Neural-network predictions for materials that may not exist (not simulated directly):

Calculations on AsON (No. 174) with ML-r²SCAN yield an incompressibility of 32.3 GPa.
Calculations on Rb2Y5Al3P4Pd6 (No. 111) with ML-r²SCAN yield an incompressibility of 53 GPa.
Calculations on Pt4CuAg3 (No. 10) with ML-r2SCAN+rVV10 yield an incompressibility of 195 GPa.
Calculations on Ca2Mg17 (No. 166) with ML-r²SCAN yield an incompressibility of 35.5 GPa.
With ML-r²SCAN, we obtain for MnGeAsO (No. 129) an incompressibility of 39.1 GPa.
With ML-r²SCAN, we obtain for LiCa3Ni (No. 62) an incompressibility of 22.2 GPa.
Calculations on AuTi3 (No. 12) with ML-r²SCAN yield an incompressibility of 138 GPa.
With ML-r2SCAN+rVV10, we obtain for Cd2Cu16P6Se9 (No. 22) an incompressibility of 88 GPa.
Calculations on H18C33N7F5 (No. 12) with ML-r2SCAN+rVV10 yield an incompressibility of 25.7 GPa.
Calculations on ZnFe4Ga3 (No. 166) with ML-r²SCAN yield an incompressibility of 130 GPa.
With ML-r²SCAN, we obtain for Mg20Si20AsN39 (No. 1) an incompressibility of 181 GPa.
With ML-r²SCAN, we obtain for MnFeGe2 (No. 38) an incompressibility of 93 GPa.
Calculations on Ta2VSr (No. 131) with ML-r²SCAN yield an incompressibility of 72 GPa.
Calculations on MnPSe3 (C2/m) with ML-r2SCAN+rVV10 yield an incompressibility of 29.1 GPa.
Calculations on Cs4P2O7 (No. 12) with ML-r²SCAN yield an incompressibility of 28.8 GPa.
Calculations on BaAu2Ge (No. 119) with ML-r²SCAN yield an incompressibility of 59 GPa.
Calculations on La3Co4Ge4 (No. 139) with ML-r²SCAN yield an incompressibility of 83 GPa.
With ML-r2SCAN+rVV10, we obtain for AsH4BF4 (No. 62) an incompressibility of 10.9 GPa.
Calculations on Ba2YIn2Bi4 (No. 12) with ML-r2SCAN+rVV10 yield an incompressibility of 36.1 GPa.
Calculations on Sc4MnAg3 (No. 146) with ML-r²SCAN yield an incompressibility of 76 GPa.
Calculations on Rh2Pd2SnGe (No. 99) with ML-r²SCAN yield an incompressibility of 176 GPa.
With ML-r2SCAN+U, we obtain for WBO3 (No. 182) an incompressibility of 195 GPa.
With ML-r²SCAN, we obtain for NbRuGa (P63/mmc) an incompressibility of 213 GPa.
With ML-r2SCAN+rVV10, we obtain for C6H16Cl2As2Ge (P-1) an incompressibility of 10.7 GPa.